Machine-learning estimates, not calculations

When the complex formed by an O-on-Y antisite defect and a Mo dopant on an Y site in cubic yttrium sesquioxide is calculated with ML-HSE06 (remark: shallow levels aren't counted), the (+1/0) defect level above the top of the valence band is 2.7 eV.

We ran estimated HSE06 on the complex formed by a Sn dopant on a Zn site and a Si dopant on a Zn site in InGaZnO₄ (indium gallium zinc oxide) (#10) (an ordered alloy) and found that its E_bind (energy released on pairing) for neutral defects is -0.16 eV.

When the complex formed by an Y dopant on a Hf site and an Ag dopant on a Si site in HfSiO₄ (hafnium(IV) silicate) (#141) is calculated with estimated HSE06 (remark: shallow levels aren't counted), the (-3/-4) defect level above the top of the valence band is 3.3 eV.

We ran surrogate HSE06 on the complex formed by Cl in an interstitial position and an O dopant on a Si site in 4H-carborundum (remark: shallow levels aren't counted) and found that its (-1/-2) defect level above the top of the valence band is 3.14 eV.

When migration of the Cu interstitial in diamond-cubic carbon (#227) (doubly positive) is calculated with ML-estimated HSE06, the migration barrier is 0.71 eV.

We ran ML-HSE06 on the complex formed by H in an interstitial position and a Mn dopant on an In site in bixbyite diindium trioxide (#206) and found that its E_bind (energy released on pairing) for Mn_{In}× + Hᵢ• -> (Mn_{In}-Hᵢ)• is 0.23 eV.

When the complex formed by Na in an interstitial position and a Cu dopant on a Ga site in GaAs (gallium monoarsenide) is calculated with estimated HSE06 (remark: shallow levels aren't counted), the (0/-1) defect level below the bottom of the conduction band is 1.19 eV.

We ran ML-estimated HSE06 on P on Hf's site next to interstitial C in monoclinic HfO2 (P21/c) and found that its E_bind (energy released on pairing) for P_{Hf}• + Cᵢ× -> (P_{Hf}-Cᵢ)• is 2.29 eV.

When migration of the Te interstitial in tetragonal tin(II) oxide (#129) (doubly positive) is calculated with ML-r²SCAN, the migration barrier is 0.8 eV.

We ran ML-HSE06 on the complex formed by interstitial O and a Lu dopant on an Al site in alpha-aluminum(III) oxide (remark: shallow levels aren't counted) and found that its (0/-2) defect level above the top of the valence band is 4.14 eV.

We ran ML-estimated HSE06 on migration of the Pt interstitial in rhombohedral lanthanum aluminium oxide (#167) (net charge 0) and found that its migration barrier is 1.5 eV.

When the complex formed by Mn in an interstitial position and Ga at a substitutional site in Ge (germanium) is calculated with surrogate HSE06, the E_bind (energy released on pairing) for neutral defects is 1.13 eV.

We ran surrogate HSE06 on the complex formed by a Cd dopant on a B site and a C dopant on an As site in cubic boron monoarsenide (#216) and found that its E_bind (energy released on pairing) for Fermi level at the valence band maximum is 1.32 eV.

We ran surrogate HSE06 on the complex formed by an In dopant on a Ge site and an As dopant on a Ge site in rutile germanium(IV) oxide and found that its E_bind (energy released on pairing) for As_{Ge}• + In_{Ge}′ -> (As_{Ge}-In_{Ge})× is 0.53 eV.

We ran surrogate HSE06 on Au on Si's site next to Pt on Si's site in diamond cubic Si (Fd-3m) (remark: shallow levels aren't counted) and found that its (-1/-2) defect level above the top of the valence band is 1.04 eV.

We ran surrogate r²SCAN on migration of the S_{O}–V_{O} pair in tetragonal zirconium(IV) oxide (#137) (doubly positive) and found that its migration barrier is 1.53 eV.

We ran surrogate HSE06 on the complex formed by a Lu dopant on a Ga site and an As dopant on a Ga site in beta-gallium sesquioxide (#12) and found that its E_bind (energy released on pairing) for Fermi level at the host's own trapped hole's level is 0.12 eV.

When the complex formed by a Mn dopant on an Al site and a Mg dopant on an Al site in AlN (aluminium nitride) is calculated with ML-HSE06 (remark: shallow levels aren't counted), the (-1/-2) defect level above the top of the valence band is 3.02 eV.

We ran ML-predicted HSE06 on migration of the Sn_{Zn}–V_{Zn} pair in zinc-blende ZnS (#216) (net charge 0) and found that its migration barrier is 1.66 eV.

When migration of the C_{As}–V_{As} pair in AlAs (aluminium arsenide) (doubly negative) is calculated with ML-r²SCAN, the migration barrier is 2.61 eV.

When Cu on Zn's site next to Sr on Zn's site in wurtzite ZnO (P63mc) is calculated with ML-predicted HSE06 (remark: shallow levels aren't counted), the (+1/0) defect level above the top of the valence band is 0.23 eV.

When the complex formed by Mn in an interstitial position and a C dopant on a S site in 2H-moly disulfide (#194) is calculated with ML-HSE06, the E_bind (energy released on pairing) for C_{S}′ + Mnᵢ•• -> (C_{S}-Mnᵢ)• is 2.03 eV.

We ran ML-predicted r²SCAN on migration of the N interstitial in rutile tin(IV) oxide (#136) (singly negative) and found that its migration barrier is 1.43 eV.

We ran surrogate HSE06 on the complex formed by an Y dopant on a Si site and an Al dopant on a Si site in alpha-quartz silicon(IV) oxide and found that its E_bind (energy released on pairing) for Al_{Si}× + Y_{Si}× -> (Al_{Si}-Y_{Si})× is 1.17 eV.